Machine-learning estimates, not calculations

According to ML-HSE06, a K_Hf-Naᵢ pair in monoclinic hafnium oxide (remark: shallow levels aren't counted) has a transition level above valence band (+2/+1) of 0.72 eV. According to estimated HSE06, an In_Ga-O_Ga pair in beta-gallium oxide (remark: shallow levels aren't counted) has a transition level above valence band (+2/+1) of 0.94 eV. According to ML-estimated HSE06, a S_N-Y_Ga pair in GaN (gallium nitride) has a binding energy (positive if they attract) (Fermi level at the conduction band's bottom) of -0.15 eV. At the estimated HSE06 level, a Cl_C-Niᵢ pair in 4H-silicon carbide shows a binding energy (positive if they attract) (Cl_C(+3) + Ni_i(0) → Cl_C–Ni_i(+3)) of 0.24 eV. At the ML-estimated HSE06 level, a Be_Al-Crᵢ pair in corundum (alumina) shows a binding energy (positive if they attract) (Be_Al(-1) + Cr_i(+1) → Be_Al–Cr_i(0)) of 1.09 eV. At the estimated HSE06 level, a S_C-Kᵢ pair in diamond (carbon) shows a binding energy (positive if they attract) (Fermi level at mid-gap) of -0.33 eV. According to ML-estimated HSE06, W on Si's site next to interstitial vanadium (V, which isn't a vacancy) in diamond cubic Si [Fd-3m] (remark: shallow levels aren't counted) has a transition level below conduction band (+1/0) of 0.28 eV. According to ML-predicted HSE06, a Hf_Al-La_Al pair in AlN (aluminum nitride) has a binding energy (positive if they attract) (Hf_Al(+1) + La_Al(+1) → Hf_Al–La_Al(+2)) of -0.23 eV. According to surrogate HSE06, an Ag_Sn-Cu_Sn pair in alpha-tin monoxide [P4/nmm] has a binding energy (positive if they attract) (Fermi level at the conduction band's bottom) of -0.11 eV. At the ML-r²SCAN level, migration of the arsenic interstitial in ordered crystalline IGZO [P2/m] (q = +1) shows a migration barrier of 0.84 eV. At the ML-predicted HSE06 level, an Al_Zr-Ti_Zr pair in HfZrO₄ (HZO) [Pc] (chemically ordered alloy) shows a binding energy (positive if they attract) (Fermi level at mid-gap) of 0.19 eV. At the ML-HSE06 level, Mg on Si's site next to a vacancy of Si in alpha-quartz SiO2 [P3221] (remark: shallow levels aren't counted) shows a transition level above valence band (-1/-2) of 3.7 eV.